ML estimates for possibly hypothetical materials (not simulated directly):

[ML-r²SCAN shifted to the HSE06 gap] EuSi(PO4)2 (C2/m, monoclinic): ideal solar conversion efficiency of a 0.5 micron thick PV cell without phonon-assisted absorption = 0.3 %
[ML-r²SCAN+rVV10 shifted to the HSE06 gap] La3MgAlSe7 (P63): ideal solar conversion efficiency of a 0.5 micron thick PV cell without phonon-assisted absorption = 2.9 %
[ML-r²SCAN shifted to the HSE06 gap] Ca(AlF4)F (C2/c, monoclinic): ideal solar conversion efficiency of a 0.5 micron thick PV cell without phonon-assisted absorption = 0.0 %
[ML-r²SCAN shifted to the HSE06 gap] Ag3Li3Al2F12 (P2/m, monoclinic): ideal solar conversion efficiency of a 0.5 micron thick PV cell without phonon-assisted absorption = 0.0 %
[ML-r²SCAN+rVV10 shifted to the HSE06 gap] LaTlSe3 (R-3, rhombohedral): ideal solar conversion efficiency of a 0.5 micron thick PV cell without phonon-assisted absorption = 24.3 %
[ML-r²SCAN+U+rVV10 shifted to the HSE06 gap] MnAl2At6Br2 (C2/m, monoclinic): ideal solar conversion efficiency of a 0.5 micron thick PV cell without phonon-assisted absorption = 1.9 %
[ML-r²SCAN shifted to the HSE06 gap] Al2ZnRhOF7 (P1): ideal solar conversion efficiency of a 0.5 micron thick PV cell without phonon-assisted absorption = 4.2 %
[ML-r²SCAN shifted to the HSE06 gap] Li2ZnSnS4 (Pna21, orthorhombic): ideal solar conversion efficiency of a 0.5 micron thick PV cell without phonon-assisted absorption = 1.6 %
[ML-r²SCAN shifted to the HSE06 gap] Sr2LuBiCu2O7 (Ima2, orthorhombic): ideal solar conversion efficiency of a 0.5 micron thick PV cell without phonon-assisted absorption = 5.8 %
[ML-r²SCAN+rVV10 shifted to the HSE06 gap] C9H10ClNO3As (P-1): ideal solar conversion efficiency of a 0.5 micron thick PV cell without phonon-assisted absorption = 0.1 %
[ML-r²SCAN+rVV10 shifted to the HSE06 gap] Hf3AlGa2F21 (C2/m, monoclinic): ideal solar conversion efficiency of a 0.5 micron thick PV cell without phonon-assisted absorption = 0.0 %
[ML-r²SCAN+rVV10 shifted to the HSE06 gap] Ag2PbCaCl6 (R3, rhombohedral): ideal solar conversion efficiency of a 0.5 micron thick PV cell without phonon-assisted absorption = 0.0 %
[ML-r²SCAN shifted to the HSE06 gap] Li2Er2Bi2TeO10 (P21/c, monoclinic): ideal solar conversion efficiency of a 0.5 micron thick PV cell without phonon-assisted absorption = 0.1 %
[ML-r²SCAN shifted to the HSE06 gap] NaAg5Cl6 (C2/m): ideal solar conversion efficiency of a 0.5 micron thick PV cell without phonon-assisted absorption = 0.7 %
[ML-r²SCAN shifted to the HSE06 gap] Ra2H2S (P-3m1, trigonal): ideal solar conversion efficiency of a 0.5 micron thick PV cell without phonon-assisted absorption = 0.9 %
[ML-r²SCAN shifted to the HSE06 gap] BaLuMgTaO6 (F-43m, cubic): ideal solar conversion efficiency of a 0.5 micron thick PV cell without phonon-assisted absorption = 0.0 %